These calculated values have been blurred a little, so none is exact

monoclinic Ga<sub>2</sub>O<sub>3</sub>, In on the Ga site paired with Mg on the Ga site (In<sub>Ga</sub>–Mg<sub>Ga</sub>) by approximate hybrid DFT (HSE06) -> binding energy (positive if they attract) (In_Ga(0) + Mg_Ga(0) → In_Ga–Mg_Ga(0)) 0.02 eV